Machine-learning estimates, not calculations

monoclinic ScNbO4(010) on a trigonal CaMg2N2(10-11) substrate
functional: surrogate r2SCAN+rVV10
interface separation energy: 1.16 J m-2

orthorhombic Hf3AlN(001) on a cubic PbSe(111) substrate
functional: surrogate r2SCAN+rVV10
remark: this method failed a lab check: work of separation
interface separation energy: 1.91 J m-2

Y(0001) on LaAlO3(10−10) (rhombohedral perovskite structure)
functional: surrogate r2SCAN+rVV10
remark: this method failed a lab check: a work of adhesion's change between two substrates
work of interfacial separation per unit area: 1.91 J m-2

P63mc CdBr2(0001) on Pnma BaI2(001)
functional: surrogate r2SCAN+rVV10
interface separation energy: 0.18 J m-2